Machine-learning estimates, not calculations

We ran estimated r²SCAN+rVV10 on Fm-3m HfB12(110) on Cmcm ScGe(001) and found that its work of separation is 3.14 J/m^2.
When the La₂O₂Te(103)/NaI(110) interface is calculated with estimated r²SCAN+rVV10, the work of separation is 0.42 J/m^2.
We ran estimated r²SCAN+rVV10 on the GaF₃(101̄4)/AlF₃(011̄2) interface and found that its work of separation is 1.3 J/m^2.
When P-62m Pd2Ge(10-10) on P-421m AgYTe2(100) is calculated with estimated r²SCAN+rVV10 (remark: this method failed a lab check: work of separation), the work of separation is 1.33 J/m^2.